A fitted model's guesses for possibly hypothetical materials

Within ML-r2SCAN, orthorhombic Sr5Ca6La intermetallic (space group Immm, #71) is found to have a states at the Fermi level of 0.93 per eV per atom.
BaMgTeSn2 (space group I-4m2) was studied in ML-r2SCAN, where its cohesive energy equals 3.27 eV/atom.